# Output of a DFT surrogate for possibly hypothetical materials

When non-crystalline 61.9HfO2-29Ga2O3-9TiO2 (mol%) is calculated with ML-r²SCAN+rVV10 (remark: a learned potential made the glass), the Young's modulus of elasticity is 129 GPa.
We ran ML-r²SCAN+rVV10 on non-crystalline In37Ge28S35 (remark: a learned potential made the glass) and found that its Young's modulus of elasticity is 49.3 GPa.
We ran ML-r²SCAN+rVV10 on amorphous Al56Ag33Nb11 oxide (remark: a learned potential made the glass) and found that its Young's modulus of elasticity is 101 GPa.
When non-crystalline 77K2O-23SiO2 (mol%) is calculated with ML-r²SCAN+rVV10 (remark: a learned potential made the glass), the Young's modulus of elasticity is 27.0 GPa.
We ran ML-r²SCAN+rVV10 on non-crystalline 98SiO2-2Bi2O3 (mol%) (remark: a learned potential made the glass) and found that its Young's modulus of elasticity is 65 GPa.
When non-crystalline Ge44In13Te43 is calculated with ML-r²SCAN+rVV10 (remark: a learned potential made the glass), the Young's modulus of elasticity is 35.6 GPa.
When amorphous In71Si16Hf13 oxide is calculated with ML-r²SCAN+rVV10 (remark: a learned potential made the glass), the Young's modulus of elasticity is 105 GPa.
When amorphous Ge13Te68Se19 is calculated with ML-r²SCAN+rVV10 (remark: a learned potential made the glass), the Young's modulus of elasticity is 18.1 GPa.
We ran ML-r²SCAN+rVV10 on amorphous Ga88Hf12 oxynitride with 19% N (remark: a learned potential made the glass) and found that its Young's modulus of elasticity is 127 GPa.
When non-crystalline N67B33 (ρ = 2.994 g/cm³) is calculated with ML-r²SCAN+rVV10 (remark: a learned potential made the glass), the Young's modulus of elasticity is 526 GPa.
We ran ML-r²SCAN+rVV10 on non-crystalline Si0.9P0.1O0.559N0.994 (remark: a learned potential made the glass) and found that its Young's modulus of elasticity is 190 GPa.
We ran ML-r²SCAN+rVV10 on non-crystalline 64.2SiO2-17.1TiO2-7Al2O3-11.8ZrO2 (mol%) (remark: a learned potential made the glass) and found that its Young's modulus of elasticity is 73 GPa.